Approximate values: calculated results with some random noise added.

With exchange and correlation described by approximate r²SCAN, the upper-bound estimate of the three-dimensional migration energy barrier for migration of the Ag_Ti–V_Ti pair in C54 TiSi2 is about 4.37 eV.
[approximate r²SCAN] The upper-bound estimate of the three-dimensional migration energy barrier for La hopping between interstitial positions in ordered ferroelectric HfZrO4 (q = +3) (remark: r2SCAN's barrier changed by -0.43 eV from the smaller supercell to the larger, so it may not be converged in the cell's size; In r2SCAN a form with the displaced host atom further from the guest, or the host further rearranged, lies up to 0.4 eV below the lowest compact form; The r2SCAN search in 96 sites also met a path whose top is at only about 2.9 eV; The lowest form's or the saddle's largest moves, in the smaller cell and then in HSE06, add up to over 0.8 Å, so HSE06's value is less sure) is about 4.13 eV.
In this work, the upper-bound estimate of the three-dimensional migration energy barrier for Zr hopping between interstitial positions in monoclinic HfO2 (q = +2) at the approximate r²SCAN level is about 2.67 eV.
Approximate r²SCAN upper-bound estimate of the three-dimensional migration energy barrier for Mn hopping between interstitial positions in AlN (q = +2, unpaired electrons: 5): 2.07 eV.
[approximate r²SCAN] The upper-bound estimate of the three-dimensional migration energy barrier for migration of the Zn_Al–V_Al pair in corundum Al2O3 (q = -4) (remark: The guest and the vacancy have formal charges of one sign, so they may repel, and be kept together only by the definition) is 2.4 eV.
Estimated upper-bound estimate of the three-dimensional migration energy barrier for Hf hopping between interstitial positions in ZnO (q = +4) (approximate r²SCAN): about 2.42 eV.
Within approximate r²SCAN, the upper-bound estimate of the three-dimensional migration energy barrier for migration of the Sr_Hf–V_Hf pair in polar orthorhombic HfO2 (q = -6) comes to 4.6 eV.
The approximate r²SCAN value of the upper-bound estimate of the three-dimensional migration energy barrier for Mo migration by the interstitial mechanism in GeO2 (P42/mnm, rutile, charge +5, unpaired electrons: 1) (remark: r2SCAN's barrier changed by +0.49 eV from the smaller supercell to the larger, so it may not be converged in the cell's size) is 2.70 eV.
